## amorphous Nb-Si-Zn-O (cation ratio Nb:Si:Zn = 59:25:16)
ML-r²SCAN results
remark: a learned potential made the glass
total dielectric constant (electronic + ionic): 14.7

## Ti2CCl2–1L h-BN interface
ML-r2SCAN+rVV10 with HSE06 band edges results
remark: this method failed a lab check
electron barrier height: 3.68 eV